A fitted model's guesses for materials that may not exist (not calculations):

We ran ML-r²SCAN on La2In3SbO6 (P-3) and found that its strongest infrared line is 303 cm-1.
When SrIrTeO$_{6}$ (P312) is calculated with ML-r2SCAN and HSE06, the strongest infrared line is 484 cm-1.
When Y$_{2}$ZrMo$_{2}$O$_{9}$ (P2$_{1}$3) is calculated with ML-r2SCAN+U and HSE06, the strongest infrared line is 469 cm-1.
We ran ML-r2SCAN+rVV10 and r2SCAN on CuH10C10As2O2I (C2) and found that its strongest infrared line is 1860 cm-1.
We ran ML-r2SCAN+rVV10 and r2SCAN on BaSrCdAsP (Cmc2$_{1}$) and found that its strongest infrared line is 190 cm-1.
When YGaS2 (Pnma) is calculated with ML-r²SCAN, the strongest infrared line is 210 cm-1.
We ran ML-r2SCAN+rVV10 and r2SCAN on RbDyS$_{2}$ (R$\bar{3}$m) and found that its strongest infrared line is 180 cm-1.
When Bi$_{2}$(SeO$_{4}$)(TeO$_{3}$)$_{2}$ (C2/c) is calculated with ML-r²SCAN, the strongest infrared line is 690 cm-1.